Estimates, from a fitted model

Table. ML-estimated volume per atom [Å³].
YCsS<sub>2</sub> | 28.8
B<sub>4</sub>H<sub>4</sub>N<sub>6</sub>Zn | 8.59
EuGa0.4B0.6N2 | 12.40
H4ClO4 | 10.62
Be<sub>3</sub>Ta<sub>3</sub>Li<sub>4</sub>ClO<sub>12</sub> | 11.68
YbAsSe | 22.2
AlGeLaO5 | 12.54
BeV2PbO7 | 13.15
Zr<sub>3</sub>Sm<sub>6</sub>La<sub>2</sub>Rb<sub>2</sub>O<sub>19</sub> | 15.57
Sc<sub>0.6</sub>Yb<sub>1.4</sub>Si<sub>2</sub>O<sub>7</sub> | 12.23
La<sub>3</sub>K<sub>3</sub>Si<sub>2</sub>P<sub>4</sub>O<sub>20</sub> | 13.59
CoSBr | 20.2
Ti<sub>2</sub>MnEu<sub>2</sub>O<sub>7</sub> | 12.61
Os<sub>2</sub>NaCa<sub>3</sub>O<sub>9</sub> (P6<sub>3</sub>/mmc, #194) | 12.22
HgMn<sub>3</sub>O | 13.97
MgSr<sub>2</sub>P<sub>2</sub> (Pnma, #62) | 26.7
MgBa<sub>2</sub>Ge<sub>2</sub>S<sub>6</sub>O (P-42<sub>1</sub>m, #113) | 25.3
CaKGeO<sub>3</sub>F (P-6m2, #187) | 15.95
ScSrF<sub>6</sub> | 13.35
Rb<sub>1.82</sub>Co<sub>1.18</sub>O<sub>4</sub> | 18.14
Sn2H12C3.92O0.08Br2S | 13.87
Ga<sub>3</sub>Be<sub>3</sub>AgBa<sub>3</sub>O<sub>9</sub>Cl<sub>4</sub> | 16.75
AgCr<sub>2</sub>AlH<sub>4</sub>O<sub>10</sub> | 10.95
Fe<sub>0.6</sub>K<sub>0.4</sub>Cr<sub>2</sub>S<sub>4</sub> | 18.72
ZrFe2C2 | 10.69
Yb<sub>2</sub>CaSi<sub>3</sub>O<sub>10</sub> | 12.43
DySeF | 20.6
BaNi0.2Co0.8Si3 | 18.59
Mn<sub>3</sub>Na<sub>2</sub>As<sub>3</sub>O<sub>12</sub> | 12.63
TlTa<sub>2</sub>NaO<sub>6</sub> (C2/c, #15) | 13.56
HfPr<sub>3</sub>K<sub>5</sub>B<sub>2</sub>O<sub>12</sub> | 15.79
CaH<sub>6</sub>C<sub>2</sub>SeNCl | 12.29